Estimates, from a fitted model

For each compound: ML-estimated cell parameter c [Å]; ML-estimated atomic volume [Å³]; ML-estimated melting point [kelvin]; ML-estimated modulus of rigidity [GPa]
RbTiF₄ (P4/nmm): 7.32, 15.7, 1089, 24.4
TiGeO₄ (I4₁/amd): 6.96, 10.8, 1635, 77
Sr(GaH₄)₂ (P4₂/m): 6.62, 13.1, 494, 11.7
NaMnNbO₄ (P4₃22): 9.20, 12.2, 1458, 49.6
CsLuTe₂ (R3̄m): 26.35, 38, 1585, 17.8
CsNb4S8ClO24 (I4): 9.36, 15.9, 804, 18.3
Nb₄Cl₀.₈N₃.₈O₀.₄₈ (I4/m): 6.17, 12.4, 2210, 114
AgPPd3 (I41md): 6.17, 14.9, 1248, 41.2